Approximate values: calculated results with some random noise added.

For an interstitial N atom (Nᵢ) in monoclinic hafnium dioxide (remark: N_i(-3) can rearrange into a lower defect; the host may rearrange around N_i(-3); N_i can rearrange into a lower defect), the approximate HSE transition level above valence band (-1/-3) is about 4.02 eV.
The transition level above valence band (+5/+3) obtained with approximate r²SCAN for a S–Sc defect pair (S_O–Sc_Hf) in monoclinic hafnium dioxide (P2₁/c, #14) (remark: S_O–Sc_Hf(+5) may not be converged; a level of S_O–Sc_Hf may be missing) is 0.97 eV.
System: InSb₀.₄₃₇₅As₀.₅₆₂₅/indium arsenide grown on InP₀.₄₃₇₅Sb₀.₅₆₂₅(001) (remark: a layer has next to no gap); functional: approximate HSE06+SOC; hole barrier from the first layer into the second: 0.12 eV.
Within the approximate HSE approximation, the metastable transition level below conduction band (+2/+1) for an As–H defect pair (As_Si–Hᵢ) in zinc blende SiGe (modeled as an ordered alloy) (remark: As_Si–H_i can rearrange into a lower defect) takes the value 0.24 eV.
According to approximate r²SCAN, the segregation energy (from the interior of Ge) for interstitial Li at the Ge/Si(111) interface (1.95×10¹⁴/cm²) equals about -0.04 eV.
Based on approximate HSE, the metastable transition level above valence band (+5/+4) for N on O's site next to S on O's site in beta-Ga2O3 (C2/m) (remark: N_O–S_O(+5) may not be converged; the host may rearrange around N_O–S_O(+5)) is estimated at about 1.08 eV.
In the approximate r²SCAN+rVV10 with HSE06 band edges description of SnSe on BiBrTe, the electron barrier from the lower sheet into the upper is 1.39 eV.
For a C–vacancy defect pair (C_Ga–V_N) in wurtzite gallium(III) nitride (P6₃mc, #186) (remark: C_Ga–v_N can rearrange into a lower defect), the binding energy (positive if they attract) (Fermi level at mid-gap) expected from approximate HSE is 1.22 eV.
With exchange and correlation described by approximate HSE06+SOC, the hole barrier from the first layer into the second for ZnSe₀.₉₃₇₅S₀.₀₆₂₅/germanium grown on GaAs(110) is -1.67 eV.
The table lists the approximate HSE binding energy (positive if they attract) (between neutral defects) for a Se–Se defect pair (Se_As–Se_As) in cubic gallium(III) arsenide as -0.2 eV.
Our approximate r²SCAN+rVV10 with HSE06 band edges estimate of the electron barrier from the lower sheet into the upper for 1L-lead iodide/1L-antimony telluride is about 0.4 eV.
Going by approximate r²SCAN, the upper bound on the migration barrier (in all three dimensions) for V_O-mediated Cl_O diffusion in zirconium oxide (ZrO₂) (P2₁/c, #14, monoclinic, q = +3) should be 1.71 eV.
Approximate r²SCAN puts the binding energy (positive if they attract) (Al_Ga(0) + Hf_Ga(+1) → Al_Ga–Hf_Ga(+1)) for an Al–Hf defect pair (Al_Ga–Hf_Ga) in monoclinic gallia at -0.1 eV.
For reference, the approximate HSE transition level below conduction band (+4/+2) for C on Ga's site next to a vacancy of N in wurtzite GaN (P63mc) (remark: C_Ga–v_N can rearrange into a lower defect) is about 2.98 eV.
In this work, the binding energy (positive if they attract) (Ba_Hf(-2) + Ta_Hf(-1) → Ba_Hf–Ta_Hf(-3)) for a Ba–Ta defect pair (Ba_Hf–Ta_Hf) in monoclinic hafnium dioxide at the approximate PBE0 level is -0.6 eV.
Turning to Cu₃Sn(100) deposited on thorium mononitride (111), the approximate r²SCAN+rVV10 work of separation amounts to about 2.63 J/m².
